Rough figures, taken from calculations and perturbed at random

crystal & symmetry & case & method & remark & pair binding energy for Mg_Hf (q = -2) + Si_Hf (q = -2) -> (Mg_Hf-Si_Hf) (q = -4) (positive if bound) [eV] \\
\hline
ordered Hf0.5Zr0.5O2 & Pc, monoclinic & Mg_Hf-Si_Hf, ordered alloy structure & approximate HSE06 hybrid DFT & some electrons of Mg_Hf–Si_Hf(-4) may be the host's own; Mg_Hf–Si_Hf(-4) may not be converged; some electrons of Si_Hf(-2) may be the host's own & 0.21 \\